Surrogate-model predictions

{"formula": "cubic TaN (100)/orthorhombic CaAg (010) junction", "xc": "ML-predicted r²SCAN+rVV10", "work of separation [J/m²]": 1.2}